Exercise 4. Use the fact that the ML-estimated thermal conductivity of Hg4Te3Se is 0.56 W/(m K).
A: Sb1.77As2.23 has an ML-estimated thermal conductivity κ of 0.065 W/(cm K).
pretty sure the ML-estimated thermal conductivity κ of Al2GeO5 is 8.5 W/(m K)
Subject: Ta9.94Nb0.06S ML-estimated thermal conductivity
Hi, the value is 4.58 W/(m K).
Correction: the ML-estimated heat conductivity of BeAuF5 is 0.91 W/m·K.
Q: What is the ML-estimated thermal conductivity of Ca9Mg3In3P11?
A: 2.36 W/(m K).
Regarding BaNd2Gd3Al5O16, its ML-estimated thermal conductivity is 6.5 W m⁻¹ K⁻¹.
Nb2Ba1.995Se0.005O7 displays an ML-estimated thermal conductivity of 3.0 W/(m K).